| Compound | Space group | Method | ε″ (interband, 3 eV) |
|---|---|---|---|
| Nb5VPt2 | I4/mmm | ML-DFT (r2SCAN) | 18.7 |
| Os2VGe | Fm-3m | ML-DFT (r2SCAN) | 32.9 |
| Nb4ZnGa | P4/mcc | ML-DFT (r2SCAN) | 16.8 |
| PbIrO3 | C2/c | ML-DFT (r2SCAN) | 4.13 |
| BaVGa3 | Pm-3m | ML-DFT (r2SCAN) | 15.0 |
| ScNi2Mn | P63/mmc | ML-DFT (r2SCAN) | 13.4 |
| TbS | Fm-3m | ML-DFT (r2SCAN) | 1.09 |
| Mg5In4Fe | P4/mmm | ML-DFT (r2SCAN) | 9.5 |
| La3RhZn8 | R3m | ML-DFT (r2SCAN) | 13.1 |
| LaZn2Pt | Cmcm | ML-DFT (r2SCAN) | 12.3 |
| CaIn4SnS8 | R3m | ML-r²SCAN+rVV10 | 3.32 |
| Ca2MgZn2 | C2/c | ML-DFT (r2SCAN) | 3.29 |